{"compound": "Ag2PbSeS2", "space_group": "Cmc21", "system": "neutral Ag vacancy, Ag-rich", "method": "ML-r²SCAN+rVV10", "formation energy [eV]": 0.59}
{"compound": "Mg8Mo7(301) slab", "space_group": "I4/mmm", "method": "ML-RPBE", "adsorption energy of N by RPBE [eV]": -1.21}